A fitted model's guesses for possibly hypothetical materials (not simulated directly)

We ran ML-HSE06 on a Gd-for-Ag substitution in Ag2SO3 (space group P2_1/c) (remark: further charges may be stable; 4f levels left out) and found that its transition level above valence band (+1/0) is 2.1 eV.
When the Ni3Si/4H-SiC(000-1) interface is calculated with ML-r²SCAN, the interface energy is 1.5 J/m².
When Im-3m W(110) on P63/mmc ZrHf4N3(0001) is calculated with ML-r²SCAN+rVV10 (remark: this method failed a lab check), the work of separation is 5.4 J/m².
When (Al2O3)0.86(B2O3)0.14 glass is calculated with ML-r²SCAN (remark: a learned potential made the glass), the static dielectric constant is 8.
When the Al0.375Ga0.625As/GaAs0.625Sb0.375 interface (substrate: GaAs(001)) is calculated with ML-HSE06 + spin-orbit coupling (remark: this method failed a lab check), the hole barrier from the first layer into the second is -0.8 eV.
We ran ML-r²SCAN on Si0.88Sr0.12O1.462N0.279 glass (remark: a learned potential made the glass) and found that its static dielectric constant is 5.8.
We ran ML-r²SCAN+rVV10 on CrN(100) [Fm-3m] covered by MgTe(11-20) [P6_3mc] (remark: this method failed a lab check) and found that its work of separation is 0.7 J/m².
We ran ML-r²SCAN on glassy Mo65Cu29Hf6 (remark: a learned potential made the glass) and found that its density is 10.1 g/cm³.
When Cl on O's site in Gd2O3 (space group Ia-3) (in the growth that favours it most) is calculated with ML-r²SCAN with HSE06 band edges (remark: further charges may be stable), the formation energy with Fermi level in mid gap is 0.0 eV.
When interstitial In in Tb3InS6 (space group Pnnm) (in the growth that favours it most) is calculated with ML-r²SCAN+rVV10 with HSE06 band edges (remark: further charges may be stable), the formation energy with Fermi level in mid gap is 1.4 eV.
When RbPrCdS3 (space group P-1) is calculated with ML-r²SCAN and r²SCAN+rVV10, the static permittivity is 11.
When the ZnAl2Se4(100) [I-4]/La2SiO5(10-1) [P2_1/c] heterojunction is calculated with ML-r²SCAN+rVV10 with HSE06 band edges, the valence offset (film less substrate) is -0.2 eV.
We ran ML-r²SCAN on LaYMo2N6 (space group C2/c) and found that its mean electron mass is 1.6 electron masses.
When the La2Sb/ZnO(10-10) interface is calculated with ML-r²SCAN with HSE06 band edges (remark: this method failed a lab check), the electron barrier is -0.3 eV.
We ran ML-r²SCAN on Mo with Co in solid solution (750 K) and found that its free energy of segregation to grain boundaries is -1.0 eV.
We ran ML-r²SCAN+rVV10 on Ge14Te67S19 glass (remark: a learned potential made the glass) and found that its Young's modulus is 19 GPa.
When scandium dissolved at low concentration in Pd (space group Fm-3m) is calculated with ML-r²SCAN, the heat of solution from its element is -3.7 eV.
When Ca3Ir6Ru4O21 (space group Pbam) is calculated with ML-r²SCAN, the energy of formation is -1.4 eV per atom.
We ran ML-r²SCAN+rVV10 on RbAgYCl5 (space group C2/c) and found that its hole mass is 4 m_e.
When NiH23C19N10O4 (space group P2_1/c) is calculated with ML-r²SCAN+rVV10, the shear modulus is 8 GPa.
When amorphous Ni49B30Ge21 oxide is calculated with ML-r²SCAN+rVV10 (remark: a learned potential made the glass), the Young's modulus is 75 GPa.
When the (01-14) facet of Ge3SeS2 (space group P3m1) is calculated with ML-r²SCAN, the surface energy is 0.2 J/m².
We ran ML-r²SCAN+rVV10 on FeSi(110) [P2_13] covered by V2AlC(0001) [P6_3/mmc] (remark: this method failed a lab check) and found that its work of separation is 5.2 J/m².
When RaCr2O7 (space group P2_1) is calculated with ML-r²SCAN, the mean electron mass is 20 electron masses.